* Ir<sub>4</sub>GaB<sub>4</sub> (P4<sub>2</sub>/n, tetragonal): ML-r2SCAN reflectivity (633 nm) 46 %
* Al<sub>5</sub>Fe<sub>2</sub>Sn (I4/mmm, tetragonal): ML-r2SCAN reflectivity (633 nm) 58 %